Estimates, from a fitted model

For each compound: ML-estimated band gap [eV]; ML-estimated ΔH_f [eV/at.]
KSb5Se8: 1.1, -0.39
VGeO3: 1.6, -2.2
monoclinic Cu2As1.95P0.05O7 [C2/c]: 3.1, -1.2
Cd(BiTe2)2: 0.30, -0.26
CaCd5SiSe5S3: 2.3, -0.9
Rb1.56Ti7.5Ni0.5O16: 2.6, -3.1
Ca3AlP3: 1.8, -1.2
LuB66: 1.0, -0.12
C2H2B2S3O6F6: 5.6, -1.5
orthorhombic SbAsSe [Pnma]: 0.70, -0.14
Cu1.8Ag0.2V2O7: 1.9, -1.8
BaPS: 1.8, -1.6
Tl3Te3Sn: 0.60, -0.30
Te5Ga3Ag: 1.2, -0.40
Cu0.05Cs0.15Sb2Te2Se: 0.49, -0.21
K3Nd3Sb4S16: 2.0, -1.1